{"formula": "amorphous Si76Y20B4 oxide", "xc": "ML-r2SCAN+rVV10", "remark": "a learned potential made the glass", "mean coordination of the cations": 4.36}